Surrogate-model predictions

ML-estimated r2SCAN+rVV10 gives Pm-3m Ba3SnO(111) on R-3m KDyS2(0001) (remark: this method failed a lab check: work of separation) a work of separation of 0.79 J/m². ML-estimated r2SCAN+rVV10 gives Pt(111) deposited on K₂PtCl₆(110) (remark: this method failed a lab check: work of separation) a work of separation of 0.64 J/m². ML-estimated r2SCAN+rVV10 predicts that CuAu(101) on LaB6(111) (calcium hexaboride structure) (remark: this method has passed no lab check, and failed one on pairs that react) has a work of separation of 1.65 J/m². ML-estimated r2SCAN+rVV10 predicts that TaIr₃(100) deposited on RbGeI₃(100) (remark: this method failed a lab check: work of separation) has a work of separation of 1.72 J/m². ML-estimated r2SCAN+rVV10 predicts that HoTl(100) deposited on Ta₂N(0001) has a work of separation of 3.74 J/m². ML-estimated r2SCAN+rVV10 predicts that fcc Co(100) deposited on TiAl₃(112) has a work of separation of 3.98 J/m². ML-estimated r2SCAN+rVV10 gives Cr(110) on Ga-ended Ti2GaC(0001) (211 MAX structure) (remark: this method has passed no lab check, and failed one on pairs that react) a work of separation of 3.83 J/m². ML-estimated r2SCAN+rVV10 predicts that B₁₃C₂(0001) deposited on Ti₂O(011̄1) has a work of separation of 3.79 J/m². ML-estimated r2SCAN+rVV10 gives Pd₂Si(101̄0) deposited on Ti₅Si₄(001) a work of separation of 3.87 J/m². ML-estimated r2SCAN+rVV10 gives cubic C(110) deposited on ZnGeN₂(010) a work of separation of 2.42 J/m². ML-estimated r2SCAN+rVV10 predicts that ZrH₂(112) deposited on TiRe(100) has a work of separation of 3.81 J/m². ML-estimated r2SCAN+rVV10 gives I-42d CuGaS2(101) on P31c Ge3N4(10-10) a work of separation of 1.38 J/m². ML-estimated r2SCAN+rVV10 predicts that the interface between Pb(001) and PbO(001) (remark: this method failed a lab check: a work of adhesion's change between two substrates) has a work of separation of 0.37 J/m². ML-estimated r2SCAN+rVV10 predicts that V₃B₂(201) deposited on trigonal SiO₂(011̄1) (remark: this method failed a lab check: work of separation) has a work of separation of 2.37 J/m². ML-estimated r2SCAN+rVV10 predicts that the interface between Pt(001) and YSi(010) (remark: this method has passed no lab check, and failed one on pairs that react) has a work of separation of 4.44 J/m². ML-estimated r2SCAN+rVV10 gives YCo₅(112̄1) deposited on Cu₂CdSnTe₄(001) (remark: this method failed a lab check: work of separation) a work of separation of 2.18 J/m².